Approximate values: calculated results with some random noise added.

With approximate r²SCAN+rVV10 with HSE06 band edges, the valence offset (film less substrate) for the rhombohedral InSe(0001)/orthorhombic V2MoO8(010) heterojunction is 1.45 eV.
We report the approximate r²SCAN+rVV10 with HSE06 band edges valence offset (film less substrate) for the orthorhombic AlGaN2(100) [wurtzite (11-20)]/hexagonal CuAlO2(11-20) heterojunction as about -0.3 eV.
Method: approximate r²SCAN+rVV10 with HSE06 band edges; property: valence offset (film less substrate); structure: the orthorhombic AlGaN2(010) [wurtzite (10-10)]/SiC(111)B [F-43m] heterojunction; value: about -1.02 eV.
Applied to the orthorhombic OsP2(010)/hexagonal MoSe2(0001) heterojunction, approximate r²SCAN+rVV10 with HSE06 band edges gives the valence offset (film less substrate) as -0.66 eV.
Modelling the orthorhombic Sr2Si(100)/cubic CdTe(110) heterojunction with approximate r²SCAN+rVV10 with HSE06 band edges, one finds that the valence offset (film less substrate) is about 0.74 eV.
Note that the approximate r²SCAN+rVV10 with HSE06 band edges valence offset (film less substrate) for the orthorhombic MgB7(001)/trigonal TiS2(0001) heterojunction is about -1.22 eV.
Approximate r²SCAN+rVV10 with HSE06 band edges | the cubic Ar(111)/monoclinic V2O5(001) heterojunction | valence offset (film less substrate) | about -1.07 eV
For the cubic Ge(100)/orthorhombic SrBi2Ta2O9(100) heterojunction, the valence offset (film less substrate) at the approximate r²SCAN+rVV10 with HSE06 band edges level of theory is about 3.30 eV.
